Surrogate-model predictions for materials that may not exist (not first-principles results):

RbPrS2 (space group R-3m, #166) by ML-r2SCAN+rVV10 => vibrational free energy (1000 K) -428 meV/atom
CsNa6GdCd3S10 (space group P4/nbm) by ML-r2SCAN+rVV10 => vibrational free energy (1000 K) -414 meV/atom
Nb2CuPt2 (space group P-3m1, #164) by ML-r²SCAN => vibrational free energy (1000 K) -424 meV/atom
CaZrNi2Sb2 (space group I-42d, #122) by ML-r²SCAN => vibrational free energy (1000 K) -384 meV/atom
Rb6Sn5I6F10 (space group C2/m) by ML-r2SCAN+rVV10 => vibrational free energy (1000 K) -502 meV/atom
CaTi2O4 (space group Cmcm, #63) by ML-r2SCAN+U => vibrational free energy (1000 K) -193 meV/atom
CaY4MnSn2O12 (space group P-1, #2) by ML-r2SCAN+U => vibrational free energy (1000 K) -235 meV/atom
HfIr2Al (space group Fm-3m, #225) by ML-r²SCAN => vibrational free energy (1000 K) -402 meV/atom